Calculated results with some random noise added

According to approximate HSE06 hybrid DFT, the V_C-O_C associate in 4H-silicon carbide has a binding energy Eb for (O_C-V_C)^-1 formed from O_C^0 + V_C^-1 (> 0 is attractive) of 2.23 eV.
At the approximate HSE06 hybrid DFT level, the Sr_Hf-C_O associate in monoclinic hafnium oxide (remark: C_O–Sr_Hf(+4) may not be converged; the host may rearrange around C_O(+6); C_O(+6) may not be converged; the host may rearrange around Sr_Hf(+2)) shows a binding energy Eb for Fermi level at the host's own trapped hole's level (> 0 is attractive) of 0.56 eV.
According to approximate HSE06 hybrid DFT, the Ge_Ga-Ge_Ga associate in gallium nitride (GaN) has a binding energy Eb for (Ge_Ga-Ge_Ga)^+2 formed from Ge_Ga^+1 + Ge_Ga^+1 (> 0 is attractive) of -0.74 eV.
At the approximate HSE06 hybrid DFT level, La on Hf's site next to Ta on Hf's site in HfZrO4 (Pc) (an ordered alloy) shows a binding energy Eb for (La_Hf-Ta_Hf)^-2 formed from La_Hf^-1 + Ta_Hf^-1 (> 0 is attractive) of -0.07 eV.